Crystal & Space group & Method & n (E ∥ c, λ = 589 nm) \\
\hline
In$_{2}$Mg$_{3}$SrI$_{6}$Cl$_{4}$ & P$\bar{1}$ & ML-r2SCAN+rVV10 shifted to the HSE06 gap & 2.05 \\
PtK$_{2}$Cl$_{4}$ & P4/mmm & ML-r2SCAN+rVV10 shifted to the HSE06 gap & 1.71 \\
Sr$_{2}$OClF & P3m1 & ML-r2SCAN+rVV10 shifted to the HSE06 gap & 1.70 \\
Mn4Si7 & P-4c2 & ML-r2SCAN shifted to the HSE06 gap & 5.28 \\
AsH$_{5}$N$_{5}$O & Fdd2 & ML-r2SCAN+rVV10 shifted to the HSE06 gap & 1.75 \\
C$_{10}$H$_{18}$AuClCuN$_{4}$Se$_{4}$ & C222$_{1}$ & ML-r2SCAN+rVV10 shifted to the HSE06 gap & 1.98 \\
Sr$_{6}$K$_{5}$B$_{3}$O$_{13}$ & C2 & ML-r2SCAN+rVV10 shifted to the HSE06 gap & 1.71 \\
SrRaS$_{2}$ & R$\bar{3}$m & ML-r2SCAN+rVV10 shifted to the HSE06 gap & 2.18 \\